Estimated by a model fitted to DFT

monoclinic hafnia (space group P2_1/c, no. 14), pair made of substitutional phosphorus on the hafnium site and substitutional aluminum on the hafnium site / ML-estimated HSE06 / binding energy (positive if they attract) (Al_Hf(-1) + P_Hf(+1) → Al_Hf–P_Hf(0)) 0.78 eV